ML-r²SCAN gives Zn$_7$NiCa$_2$ (P$\bar{4}$m2, no. 115) an imaginary part of the interband dielectric function at 5 eV of 4.47. ML-r²SCAN predicts that VRb$_3$O$_4$ (I$\bar{4}$2m, no. 121) has a largest shear piezoelectric modulus d of 54 pC/N.